GaPZr$_{3}$ in Pm-3m, #221, (100) slab by an ML model of the study of adsorption in HSE06+D4 (starting from r2SCAN's structures) → E$_{ads}$(H) from HSE06+D4 -0.99 eV
B$_{2}$Ti$_{3}$ in Cmcm, #63, (100) slab by ML-r²SCAN → meta-GGA (r2SCAN) adsorption energy for *F -3.09 eV
Al$_{7}$Ga$_{3}$Ti$_{3}$Y$_{3}$ in C2/m, #12, (11-2) slab by ML-r²SCAN → meta-GGA (r2SCAN) adsorption energy for *H -0.98 eV
CIn$_{2}$Ti$_{2}$ in P6$_{3}$/mmc, #194, (0001) slab by an ML model of the study of adsorption in HSE06+D4 (starting from r2SCAN's structures) → E$_{ads}$(O) from HSE06+D4 0.34 eV
Hf$_{21}$S$_{4}$Se$_{28}$Zr$_{3}$ in P6$_{3}$/m, #176, (11-20) slab by an ML model of the study of adsorption in HSE06+D4 (starting from r2SCAN's structures) → E$_{ads}$(S) from HSE06+D4 -2.92 eV
F$_{8}$Ge$_{3}$In$_{6}$Mg$_{3}$N$_{4}$ in R-3, #148, (11-20) slab by an ML model of the study of adsorption in HSE06+D4 (starting from r2SCAN's structures) → E$_{ads}$(O) from HSE06+D4 0.54 eV
BeSe$_{2}$Zn in I-42d, #122, (110) slab by an ML model of the study of adsorption in HSE06 (starting from r2SCAN+rVV10's structures) → DFT-HSE06 adsorption energy of atomic sulfur 0.76 eV
In2AuBi in Fm-3m, (110) surface by ML-RPBE → E$_{ads}$ of OOH (RPBE) 3.74 eV
Al$_{32}$Ir$_{11}$RhSc$_{14}$ in C2/c, #15, (001) slab by ML-r²SCAN → NH$_{3}$ adsorption energy using the regularized-restored SCAN (r²SCAN) functional -1.22 eV
Pt3Rh2 in R32, (10-14) surface by an ML model of the study of adsorption in HSE06+D4 (starting from r2SCAN's structures) → E$_{ads}$(H) from HSE06+D4 -0.83 eV
CSbSc$_{3}$ in Cmmm, #65, (100) slab by ML-BEEF-vdW, on RPBE's structures → H adsorption energy (BEEF-vdW) -0.93 eV
STe$_{4}$Zr$_{5}$ in I4/mmm, #139, (001) slab by ML-RPBE → E$_{ads}$ of OH (RPBE) 0.17 eV
Ge$_{2}$NiO$_{8}$RaSr in P-3m1, #164, (10-11) slab by ML-RPBE → O adsorption energy (RPBE) 2.60 eV
Ir$_{5}$Te$_{4}$ in I4/m, #87, (110) slab by ML-RPBE → E$_{ads}$ of OH (RPBE) 0.54 eV
Mo2FeTe2 in P4/mbm, (201) surface by ML-RPBE → H adsorption energy (RPBE) -0.12 eV
Pt$_{3}$Ti in Pmmn, #59, (010) slab by an ML model of the study of adsorption in HSE06 (starting from r2SCAN's structures) → DFT-HSE06 adsorption energy of atomic oxygen 0.06 eV
Ba5Pd2Sn in I4/mcm, (112) surface by an ML model of the study of adsorption in HSE06+D4 (starting from r2SCAN's structures) → E$_{ads}$(H) from HSE06+D4 -0.71 eV
GeNi$_{16}$Sn$_{7}$ in P4$_{2}$mc, #105, (112) slab by ML-r²SCAN → meta-GGA (r2SCAN) adsorption energy for *H -0.84 eV
H$_{2}$RhZn$_{2}$ in I4/mmm, #139, (103) slab by ML-RPBE → N adsorption energy (RPBE) 0.91 eV
C$_{2}$In$_{2}$Y$_{3}$Zr in R-3m, #166, (10-14) slab by an ML model of the study of adsorption in HSE06+D4 (starting from r2SCAN's structures) → E$_{ads}$(O) from HSE06+D4 -2.53 eV
Te5Co4Ge in C2/m, (100) surface by ML-r²SCAN → OH adsorption energy using the regularized-restored SCAN (r²SCAN) functional 0.48 eV
As$_{4}$Hf$_{5}$ in I4/m, #87, (121) slab by an ML model of the study of adsorption in HSE06 (starting from r2SCAN's structures) → energy of adsorption of N$_{2}$ from the Heyd–Scuseria–Ernzerhof (HSE06) functional -2.04 eV
AsCu$_{2}$Te$_{2}$ in P6$_{3}$/mmc, #194, (0001) slab by ML-RPBE → E$_{ads}$ of HCOO (RPBE) 0.42 eV
Zr5Ta5W2N14 in P-1, (212) surface by ML-RPBE → O adsorption energy (RPBE) -1.07 eV
Cu$_{2}$Ir$_{3}$Mg$_{6}$NiRh$_{4}$ in Fm-3m, #225, (110) slab by ML-r²SCAN → OOH adsorption energy using the regularized-restored SCAN (r²SCAN) functional 2.48 eV
Ni$_{11}$S$_{24}$ in P2/m, #10, (012) slab by an ML model of the study of adsorption in HSE06 (starting from r2SCAN's structures) → energy of adsorption of CO from the Heyd–Scuseria–Ernzerhof (HSE06) functional -0.61 eV
B$_{3}$Os$_{2}$SbSc$_{12}$ in Cmmm, #65, (010) slab by an ML model of the study of adsorption in HSE06+D4 (starting from r2SCAN+rVV10's structures) → E$_{ads}$(S) from HSE06+D4 -3.79 eV
C$_{3}$FeO$_{3}$S in P-1, #2, (001) slab by an ML model of the study of adsorption in HSE06+D4 (starting from r2SCAN+rVV10's structures) → E$_{ads}$(H) from HSE06+D4 0.56 eV
Ni7TeS8 in P-3m1, (0001) surface by ML-RPBE → H adsorption energy (RPBE) 0.03 eV
Cu$_{15}$Te$_{8}$ in P3m1, #156, (11-20) slab by an ML model of the study of adsorption in HSE06+D4 (starting from r2SCAN's structures) → E$_{ads}$(H) from HSE06+D4 -0.18 eV
GaRu in P2$_{1}$3, #198, (100) slab by ML-RPBE → Cl adsorption energy (RPBE) -0.83 eV
AcO$_{24}$Ra$_{12}$Y$_{7}$ in P-1, #2, (001) slab by ML-RPBE → H adsorption energy (RPBE) 0.27 eV